# Values estimated by a neural network for real and hypothetical materials (not calculations)

[ML-r²SCAN+rVV10] tetragonal InAsS₄ in P4/mbm, #127: electron effective mass for density of states calculations = 1.16 m_e
[ML-r2SCAN] orthorhombic Ni₂Al₃Bi₃ in Pmmm, #47: ν = 0.324